Output of a DFT surrogate (not calculations):

ML-r2SCAN+rVV10, without spin-orbit coupling, over all directions predicts that rhombohedral ordered Mg0.8Zn0.2S (space group No. 160) has an electron effective mass m* of 0.28 m₀.

ML-r2SCAN+U predicts that rhombohedral BaCo2GeO6 (space group No. 167) has an electron effective mass m* of 2.76 m₀.

ML-DFT-r2SCAN predicts that MgNiInTaO6 (space group R3) has an electron effective mass m* of 1.22 m₀.

ML-r2SCAN+rVV10 predicts that monoclinic Ca4Cl5P (space group No. 12) has an electron effective mass m* of 0.61 m₀.